Surrogate-model predictions

We ran surrogate r2SCAN+rVV10 on Pm-3m NbRh3(111) covered by P6_3/mmc trititanium aluminide (0001) and found that its interfacial work of separation is 5.56 J m-2.

We ran surrogate r2SCAN+rVV10 on I-42m copper zinc germanium sulfide (110) covered by P-4m2 Ga2AsP(100) [zincblende (110)] and found that its interfacial work of separation is 0.95 J m-2.

We ran surrogate r2SCAN+rVV10 on Pm-3n Mo3Ge(100) covered by Pm-3m ZrIr3(100) and found that its interfacial work of separation is 5.31 J m-2.

We ran surrogate r2SCAN+rVV10 on Pm-3m PbTiO3(110) on R-3c LaAlO3(10-14) and found that its interfacial work of separation is 3.21 J m-2.

We ran surrogate r2SCAN+rVV10 on P-6m2 TaN(10-11) on P63/mcm Ti5Si3(10-10) and found that its interfacial work of separation is 4.31 J m-2.

We ran surrogate r2SCAN+rVV10 on Fm-3m SnF3(100) covered by R-3m Ca2PI(10-14) and found that its interfacial work of separation is 0.65 J m-2.

When Cmcm CrB(111) on I41/amd Sn(110) is calculated with surrogate r2SCAN+rVV10, the interfacial work of separation is 2.11 J m-2.

When P3_121 germanium dioxide (01-11) covered by P31c germanium nitride (10-10) is calculated with surrogate r2SCAN+rVV10, the interfacial work of separation is 1.45 J m-2.